# Approximate values from a learned model for known or invented materials

the TiCr2/H-terminated diamond (110) metal-semiconductor junction was studied in ML-r²SCAN with HSE06 band edges (remark: this method failed a lab check), where its n-type barrier height equals 4.61 eV.